A fitted model's guesses (not simulated directly):

Ba3Zn2O5 (space group I222) / ML-r2SCAN, quasi-harmonic to first order / mean linear thermal expansion coefficient at 300 K from r2SCAN 13.5 ppm/K
CsSb6C10 (space group I4) / ML-r2SCAN, quasi-harmonic to first order / mean linear thermal expansion coefficient at 300 K from r2SCAN 8.3 ppm/K
cubic aluminum antimonide / ML-r2SCAN+rVV10, quasi-harmonic to first order / mean linear thermal expansion coefficient at 300 K from r2SCAN 4.4 ppm/K
ThCr3Ge4B4 (space group Amm2) / ML-r2SCAN meta-GGA / average linear thermal expansion coefficient at 300 K 8.8 ppm/K